# Estimates from a network trained on simulations for possibly hypothetical materials (not first-principles results)

When a Tl vacancy defect in Tl<sub>2</sub>SiTe<sub>3</sub> (Cc, monoclinic) is calculated with ML-HSE06 (remark: further charges may be stable), the ε(-/0) − E<sub>v</sub> is 0.04 eV.
We ran ML-DD-RSH-CAM on a Li-on-Sr substitution in strontium dialuminate (C2/c, monoclinic) (remark: further charges may be stable) and found that its ε(-/0) − E<sub>v</sub> is 2.43 eV.